Estimated by a model fitted to DFT

[ML-predicted r2SCAN+rVV10] Ta2C(01-11)/AlInP2(100) [zincblende (110)] stack (remark: this method failed a lab check: work of separation): work of separation = 2.36 J/m²
[ML-predicted r2SCAN+rVV10] Cr(110) on TiSi(001) (FeB structure) (remark: this method has passed no lab check, and failed one on pairs that react): work of separation = 3.59 J/m²
[ML-predicted r2SCAN+rVV10] Fm-3m Co(110) on Im-3m Li(100): work of separation = 2.37 J/m²
[ML-predicted r2SCAN+rVV10] VP(10-10)/CsPbF3(110) stack (remark: this method failed a lab check: work of separation): work of separation = 0.62 J/m²
[ML-predicted r2SCAN+rVV10] Im-3m Fe(110) on P4132 Nb3Al2C(100): work of separation = 4.09 J/m²
[ML-predicted r2SCAN+rVV10] NdMg2(110)/AgAlTe2(110) stack (remark: this method failed a lab check: work of separation): work of separation = 1.56 J/m²
[ML-predicted r2SCAN+rVV10] AlB2-type YSi2(10-11)/bcc W(110) stack: work of separation = 3.77 J/m²
[ML-predicted r2SCAN+rVV10] Pnma AlO2H(100) on P4/nmm PbClF(001): work of separation = 0.27 J/m²
[ML-predicted r2SCAN+rVV10] Pm-3m CoGa(110) on R-3 CaSnO3(01-12) (remark: this method failed a lab check: work of separation): work of separation = 1.1 J/m²
[ML-predicted r2SCAN+rVV10] Ni2Si(100)/HfH2(101) stack: work of separation = 3.13 J/m²
[ML-predicted r2SCAN+rVV10] Pm-3m NbO(100) on Pnma Sr2Si(001) (remark: this method failed a lab check: work of separation): work of separation = 1.92 J/m²
[ML-predicted r2SCAN+rVV10] Nb3Au(110)/LaNi2(100) stack: work of separation = 3.63 J/m²